Formula & Space group & Method & Result \\
\hline
Pd6RuHf & C2/m & ML-DFT-r2SCAN & interband ε2 (1.25 eV) 42.7 \\
Sc2CrSeO8 & P2 & ML-DFT-r2SCAN & gap slope with pressure 4 meV/GPa \\